Machine-learning estimates, not calculations

MgO (Fm3̄m, no. 225), Y_Mg-Cl_O complex | ML-estimated HSE | association energy (energy cost of separating the pair) for Cl_O• + Y_Mg× → (Cl_O-Y_Mg)• 0.11 eV
zinc blende InP (F4̄3m, no. 216), Zr_In-O_P complex | ML-predicted HSE (remark: shallow levels aren't counted) | (+/2+) level relative to the valence band maximum 0.78 eV
α-quartz SiO2 (P3221), Cd on Si's site next to Zr on Si's site | ML-HSE (remark: shallow levels aren't counted) | (2−/−) level relative to the valence band maximum 3.2 eV
2H-MoS₂, P_Mo-Al_Mo complex | estimated HSE (remark: shallow levels aren't counted) | (2−/−) level relative to the valence band maximum 0.53 eV
BN (F4̄3m, no. 216), Naᵢ-S_N complex | ML-HSE | association energy (energy cost of separating the pair) for S_N• + Naᵢ• → (S_N-Naᵢ)•• -0.95 eV
cubic O₃Y₂, pair made of a vanadium interstitial and a Zr-on-Y substitution | ML-HSE | association energy (energy cost of separating the pair) for Zr_Y× + vanadiumᵢ′ → (Zr_Y-vanadiumᵢ)′ 0.85 eV
monoclinic HfO₂ (P2₁/c, no. 14), Sn_Hf-Mo_Hf complex | ML-estimated HSE (remark: shallow levels aren't counted) | (3−/2−) level relative to the valence band maximum 5.02 eV
β-N₄Si₃, Cᵢ-C_N complex | estimated HSE (remark: shallow levels aren't counted) | (−/0) level relative to the valence band maximum 3.38 eV